monoclinic RbHf2P3O12 (C2/c, #15); ML-DFT (r2SCAN); electronic permittivity: 2.87
a-SiO2/ZnRh interface; ML-DFT (r2SCAN) (remark: a learned potential made the glass; this method failed a lab check); effective work function: 4.06 eV
CdRh2S4 (Fd-3m); ML-r2SCAN+rVV10; hole mass: 2.49 m_e
orthorhombic PtCoCuS4 (Imma, #74); ML-r2SCAN+rVV10; shear modulus: 58 GPa
LaCu2(0001) [P6/mmm] on BaTiO3(010) [Amm2]; ML-r2SCAN+rVV10 with HSE06 band edges (remark: this method failed a lab check); electron barrier: 0.14 eV
a-HfO2/crystalline W3Nb interface; ML-DFT (r2SCAN) (remark: a learned potential made the glass; this method failed a lab check); effective work function: 3.87 eV
Cs2TeCl6(110) [Fm-3m]/YScO3(001) [Pnma]; ML-r2SCAN+rVV10 with HSE06 band edges; valence offset (film less substrate): -0.85 eV
Tl(0001) on MgO(110) (rock salt structure); ML-r2SCAN+rVV10 with HSE06 band edges; electron barrier: 3.07 eV
ZrO2-TiO2-BaO glass (molar ratio 52:30:18); ML-DFT (r2SCAN) (remark: a learned potential made the glass); static dielectric constant: 21.0
monoclinic Nb2Ti2Tb2Rb3O12F3 (C2/c, #15); ML-DFT (r2SCAN); shear modulus: 45.5 GPa
Cd9Te7Se2 (P-4m2), (001) surface; ML-r2SCAN+rVV10; surface energy: 0.44 J/m2
orthorhombic PbLiBr3 (Pnma, #62); ML-r2SCAN+rVV10 (remark: without LO-TO splitting); highest zone-center phonon frequency: 276 cm-1
a-HfO2/La3Mg interface, interfacial oxygen 4.5 nm⁻²; ML-DFT (r2SCAN) (remark: a learned potential made the glass; this method failed a lab check); effective work function: 3.30 eV
rhombohedral Ti2MnMgO6 (R-3, #148); ML-r2SCAN+U; hole mass: 9.8 m_e
amorphous Ta76Si24 oxide; ML-DFT (r2SCAN) (remark: a learned potential made the glass); predicted gap with tail states: 3.75 eV
Y3Rh4In (P4/mmm), (001) surface; ML-DFT (r2SCAN); surface energy: 1.61 J/m2
Se58Si26As9Sb7 glass; ML-r2SCAN with HSE06's shift (remark: a learned potential made the glass; this method failed a lab check); predicted Tauc gap: 1.97 eV
cubic Ru2PdSc (Fm-3m, #225), (331) surface; ML-DFT (r2SCAN); surface energy: 1.86 J/m2
hexagonal Rh6Zn15Mn9Hf10 (P6_3/mcm, #193), (10-10) surface; an ML model of the study of adsorption in HSE06 (starting from r2SCAN's structures); adsorption energy of H by HSE06: -1.07 eV
orthorhombic CuLa3Ba2Te6S3 (Pmm2, #25), (010) surface; ML-DFT (r2SCAN); surface energy: 0.40 J/m2
InAs0.3125P0.6875/AlP on AlAs(001); ML-HSE06 with spin–orbit coupling (remark: this method failed a lab check); hole barrier from the first layer into the second: 0.78 eV
monoclinic ZnTe4 (P2/m, #10), (001) surface; ML-r2SCAN+rVV10; surface energy: 0.22 J/m2
tetragonal Th2Nd2LiTe3 (I4/mmm, #139); ML-r2SCAN+rVV10; bulk modulus: 67 GPa
HfV4Zn3Rh2 (Pmc21); ML-DFT (r2SCAN); bulk modulus: 149 GPa